crystal	symmetry	system	method	remark	result
amorphous silicon potassium aluminum oxide (K/(Si+K+Al) = 0.28, Al/(Si+K+Al) = 0.12)	-	-	ML-r2SCAN with HSE06's shift	a learned potential made the glass; this method failed a lab check	estimated E$_{Tauc}$ 6.24 eV
V2AlC on 3C-SiC(001)	-	-	ML-r2SCAN with HSE06 band edges	this method failed a lab check	Schottky barrier Φ$_{n}$ 0.30 eV
Hg$_{0.5}$Zn$_{0.3125}$Mg$_{0.1875}$Se/AlAs$_{1-x}$Sb$_{x}$ (x = 0.6875) heterojunction, coherently strained to (001)-oriented GaSb	-	-	ML-HSE06 + SOC	this method failed a lab check	CBO (second layer relative to the first layer) 1.21 eV
Bi$_{2}$Se$_{4}$O$_{11}$	C2/c, monoclinic	point defect H$_\text{i}$	ML-DFT-HSE06	further charges may be stable	(0/+1) CTL above the VBM 2.77 eV
Zn$_{3}$Pd$_{2}$Sr	Cmcm, orthorhombic	(1 0 1) facet	ML-DFT-PBEsol	-	γ$_{surf}$ 1.07 J/m^2
Ba$_{3}$AlSiNi$_{2}$	Pm$\bar{3}$m, cubic	-	ML-DFT-r2SCAN	-	estimated electronic band gap 0.00 eV
Rh$_{6}$SrSiAs$_{3}$	Pm, monoclinic	-	ML-DFT-r2SCAN	-	plasma frequency 2.51 eV
bilayer NbNi2Se2	-	-	ML-r2SCAN+rVV10	this method failed a lab check	energy per unit area required to separate the layers 0.378 J/m^2
Sr4Al6O12(SO4)	I-43m	-	ML-DFT-r2SCAN	-	electron band mass 0.50 m0
NbEuO$_{3}$	Pnma, orthorhombic	-	ML-DFT-r2SCAN	-	room-temperature resistivity 45.1 μΩ-cm
KAu5Ga8	P-3m1	-	ML-DFT-PBEsol	-	B$_{0}$ 59 GPa
Ni$_{8}$Fe$_{3}$Ti$_{4}$Y$_{5}$	P3, trigonal	-	ML-DFT-r2SCAN	-	ΔE$_{f}$ -0.26 eV/atom
monoclinic BiVO$_{4}$(010) covered by tetragonal BiOBr(001), lattice match 2	-	-	ML-r2SCAN+rVV10 with HSE06 band edges	-	VBO (film relative to the substrate) -0.10 eV
Sr$_{2}$CoSi$_{3}$NiO$_{11}$	P$\bar{1}$, triclinic	(0 0 1) facet, from the bulk band edges	ML-r2SCAN+U	-	ionization potential 5.92 eV
a-Ge-Te-In (44 at.% Te and 8 at.% In, balance Ge)	-	-	ML-r2SCAN with HSE06's shift	a learned potential made the glass; this method failed a lab check	estimated E$_{Tauc}$ 0.33 eV
rhombohedral SrCN$_{2}$(11$\bar{2}$0) deposited on SiC(110) [F$\bar{4}$3m]	-	-	ML-r2SCAN+rVV10	this method failed a lab check	work per unit area to separate the interface into two free surfaces 1.47 J/m^2